Machine-learning estimates for known or invented materials (not calculations):

| Compound | Space group | Theory | Estimated band gap [eV] |
|---|---|---|---|
| Sc3WN | Pm-3m | ML-HSE06 | 0.00 |
| orthorhombic Cd1 Cs1 La1 Se3 | Cmcm | ML-G0W0 with spin-orbit coupling | 3.62 |
| rhombohedral Cs1 Ir2 O8 | R3̄m | ML-HSE06 | 0.00 |
| tetragonal Ba3 H6 O1 Ru1 | P4/mbm | ML-HSE06 | 2.97 |
| trigonal Cl2 F16 Mo4 Rb4 Tl1 | P3̄m1 | ML-HSE06 | 3.59 |
| rhombohedral Cs2 Ge3 Sr14 Te9 | R3 | ML-HSE06 | 1.52 |
| Cs4PoO5 | I4 | ML-HSE06 | 2.74 |
| monoclinic Ba1 Ga2 Ge1 Te5 | P2₁ | ML-DD-r2SCANH with spin-orbit coupling | 1.41 |